We used a machine-learned model to estimate what the named method would give for every value below; these are not calculations or measurements. Some random noise has been added.

Within ML-predicted HSE06, the attachment energy (one extra neutral interstitial joining a neutral cluster, positive if bound) for a single B interstitial trapped by the Te2V cluster in diamond cubic Si comes to 4.2 eV.
The short answer is that the ML-predicted r2SCAN dopant segregation energy for Ti at an interstitial site at the SiGe(100) face beneath a layer of CoSi2 (fluorite type) (remark: an idealized interface) is about -3.1 eV.
The entry for Ru(0001) in contact with Si-terminated La2SiO5(010) (X1 oxyorthosilicate type) across an interface containing 1.1e15 Mg atoms per square centimetre (remark: not checked against measurements) records the ML-predicted r2SCAN work of separation as about 0.9 J m-2.
The interstitial binding energy (relative to the existing neutral cluster and a distant neutral interstitial, positive if bound) obtained with ML-predicted HSE06 for B at an interstitial site held at a monovacancy with four B substituted in its first shell in diamond-cubic Ge (Fd-3m) is 3.9 eV.
Density functional theory with ML-predicted r2SCAN puts the segregation energy (energy change on moving the dopant from inside the semiconductor to its most stable interface site) for an interstitial Co atom where Ga2O3 meets Ge(100) (remark: an idealized interface; a learned potential made the glass) at about -1.06 eV.
This section concerns the interface between Ru(0001) and TiSi2(010) (C54 structure) containing an amount of C equivalent to 0.31 ML (remark: not checked against measurements), whose separation energy per unit area (after relaxation, impurity kept on the side that minimizes the energy) in ML-predicted r2SCAN is 3.4 J m-2.
In this work, the pair dissociation energy (energy needed to split the neutral pair into isolated neutral defects) for the Fe_Te substitutional defect and the Zr-on-Te substitution on neighbouring sites in ML MoTe2 at the ML-predicted HSE06 level is about 1.1 eV.
With the ML-predicted HSE06 functional, the cumulative binding energy for a monovacancy with one Zn and three As substituted in its first shell in α-germanium (remark: all defects neutral) works out to 5.7 eV.
The short answer is that the ML-predicted HSE06 pairing energy for neutral pair from neutral constituents (energy released on pairing) for a complex of a vanadium-for-Ge substitution and a Sn-for-Si substitution in zinc-blende SiGe (ordered alloy) is 0.6 eV.
Note on the Pd(001)/Pd-terminated PdCoO2(0001) (delafossite type) interface after the addition of 13.4 atoms of B per square nanometre (remark: this method has passed no lab check, and failed one on pairs that react): relaxed work of separation with ML-predicted r2SCAN+rVV10 is 4.84 J m-2.
For an interface holding 1.1e15 atoms/cm² of H between Cd(0001) and Al-terminated AlB2(0001) (aluminium diboride type) (remark: not checked against measurements), the separation energy per unit area (after relaxation, impurity kept on the side that minimizes the energy) expected from ML-predicted r2SCAN is 0.3 J m-2.
Q: What is the ML-predicted HSE06 association energy for neutral defects (positive means attraction) for La on Si's site next to interstitial Mn in zinc-blende SiGe (F-43m, an ordered alloy)? A: 2.0 eV.
System: a vacancy of Ge next to Co on Si's site in zinc-blende SiGe (F-43m, an ordered alloy); functional: ML-predicted HSE06; binding energy (positive if they attract) (between neutral defects): 1.8 eV.
With ML-predicted r2SCAN, the bulk-to-interface transfer energy (dopant energy at the best interface site minus that in the semiconductor) for a single B atom replacing Ge sitting between the ZrSi film and the Ge(100) surface (remark: an idealized interface) is -1.0 eV.
